crystal, space group, case, theory, remark, E(1+/0) - E_VBM [eV]
Si5O(PO4)6, R-3, S on O's site, ML-r2SCAN with HSE06 band edges, further charges may be stable, 1.2
vanadia (V₂O₅), No. 59, molybdenum atom occupying a vanadium lattice site, ML-HSE06, further charges may be stable, 2.6
BiCuW₂O₈, No. 2, chlorine atom occupying an oxygen lattice site, ML-HSE06, further charges may be stable, 1.3
PtGeS, No. 34, fluorine atom occupying a sulfur lattice site, ML-DD-RSH-CAM, further charges may be stable, 1.0
titanium(IV) sulfide (TiS₂), No. 164, chlorine atom occupying a sulfur lattice site, ML-HSE06, further charges may be stable, 0.6
strontium bismuth niobium oxide (SrBi₂Nb₂O₉), No. 36, copper in an interstitial position, ML-r2SCAN with HSE06 band edges, further charges may be stable, 3.4
germanium(IV) nitride (Ge₃N₄), No. 227, dysprosium atom occupying a germanium lattice site, ML-HSE06, further charges may be stable; 4f levels left out, 0.3
lanthanum metaborate (LaB₃O₆), No. 72, boron vacancy, ML-HSE06, further charges may be stable, 1.2